Estimates, from a fitted model

# ML-estimated band gap [eV]; ML-estimated characteristic Debye temperature [kelvin]; ML-estimated highest optical phonon frequency [cm⁻¹]
NbCu3Se0.54O3.46: 1.93 300 715
CaIn2Se4: 2.16 200 244
Li0.025Na0.475GePb1.75S4: 2.06 200 433
Sn0.3Ca0.7S: 2.35 330 290
K2Bi8Se3: 0.38 130 148
NaInSn2O6: 3.55 470 724
K2Hg3Si1.5Sn0.5S8: 2.76 180 557
Mn2Si0.95Ge0.05S4: 2.88 340 540
Li2CdFe3GeSe7: 1.47 220 348
Ba2P4(TeO6)3 (#15): 4.59 320 1103
Ca0.09Sr2.91Se2O9: 4.62 350 909
RbClO2F2: 6.83 180 922
ordered NaZn0.5Hg0.5Te0.5S2.5: 2.30 200 393
Ru(SiP)3: 1.76 580 519
BaLaAgSe3: 2.27 210 176
K2LiP0.05As0.95O4: 5.43 330 933